Machine-learning estimates, not calculations

When migration of the Ta interstitial in germanium (Fd-3m) (diamond-cubic, 2+ charge state) is calculated with ML-r²SCAN, the migration barrier is 1.57 eV.

When migration of the As interstitial in carborundum (P6_3mc) (4H, 1- charge state) is calculated with ML-predicted HSE, the migration barrier is 1.85 eV.

We ran ML-predicted HSE on Co migration by the interstitial mechanism in Cu2O (Pn-3m) (cuprite, charge +3) and found that its migration barrier is 0.7 eV.

We ran ML-HSE on Ge migration by the interstitial mechanism in CdTe (F-43m) (zinc-blende, charge 0) and found that its migration barrier is 0.58 eV.

When Re migration by the interstitial mechanism in InGaAs2 (P-4m2) (ordered zinc-blende, charge +1) is calculated with estimated HSE, the migration barrier is 0.79 eV.

We ran ML-estimated r²SCAN on In migration by the interstitial mechanism in BeO (P63mc) (wurtzite, charge +3) and found that its migration barrier is 1.9 eV.

We ran ML-predicted r²SCAN on Mo migration by the vacancy mechanism in TaC (Fm-3m) (rock-salt, on Ta's site, paired with a vacancy of Ta) and found that its migration barrier is 5.02 eV.

When migration of the Cu interstitial in zinc telluride (F-43m) (zinc-blende, 2+ charge state) is calculated with ML-predicted r²SCAN, the migration barrier is 0.34 eV.